Neural-network predictions for real and hypothetical materials (not calculations)

Calculations on BaCr2P4S14 [P-1, No. 2] with ML-r²SCAN+U and HSE06 yield a total infrared intensity of 6791 km/mol.
With ML-DFT-r2SCAN, we obtain for La2InSn3 [Cm] a lowest plasma frequency of 2.20 eV.